Task: estimate the ML-r²SCAN+rVV10 result for a-Ag$_{0.42}$Ge$_{0.03}$Te$_{0.55}$ (remark: a learned potential made the glass).
Answer: elastic modulus 34 GPa

Task: estimate the ML-r²SCAN result for a (110) slab of cubic Pa$_3$PuO$_8$ (Pm$\bar{3}$m).
Answer: vacuum work function 2.5 eV

Task: estimate the ML-r²SCAN with HSE06 band edges result for Rh2Ge on Si(111), with segregated Zn (remark: this method failed a lab check).
Answer: electron Schottky barrier 0.7 eV

Q: What does ML-r²SCAN+rVV10 give for the (10-17) surface of La2AsI2 (R-3m)?
A: The surface energy σ is 0.4 J/m2.